Estimates for ideal, clean interfaces

- Fe(110) on top of Si-ended CoSi(111) (FeSi type): ML-r²SCAN+rVV10 (remark: this method has passed no lab check, and failed one on pairs that react) work of separation 3.7 J/m²
- P63/mmc Re(0001) on I4/mmm KAgO(101): ML-r²SCAN+rVV10 (remark: this method failed a lab check: work of separation) work of separation 1.6 J/m²
- tetragonal Ta2Se(001) on an orthorhombic BaPd(010) substrate: ML-r²SCAN+rVV10 work of separation 0.8 J/m²
- Pm-3m TlCl(110) on Cmm2 V2MoO8(010): ML-r²SCAN+rVV10 work of separation 0.6 J/m²